Values estimated by a neural network for materials that may not exist (not first-principles results).

Formula & Symmetry & Method & Vibrational free energy (298 K) [meV/atom] \\
\hline
bismuth niobium sulfide (BiNbS$_{4}$) & #2 & ML-r2SCAN & -14 \\
mercury platinum oxide (Hg$_{2}$Pt$_{3}$O$_{8}$) & #186 & ML-r2SCAN & 32 \\
scandium nickel tin germanide (Sc$_{15}$Ni$_{2}$Sn$_{9}$Ge) & #131 & ML-r2SCAN & -26 \\
Al-In compound Al$_{2}$In & #189 & ML-r2SCAN & -33 \\
lanthanum manganese rhodium oxide (La$_{2}$MnRhO$_{6}$) & #148 & ML-r2SCAN & 24 \\
zinc calcium chromium nitride (ZnCa$_{2}$CrN$_{4}$) & #31 & ML-r2SCAN & 42 \\
TiOsTe$_{3}$F & #1 & ML-r2SCAN+rVV10 & -30 \\
silver palladium fluoride (AgPdF$_{6}$) & #2 & ML-r2SCAN+U & 13 \\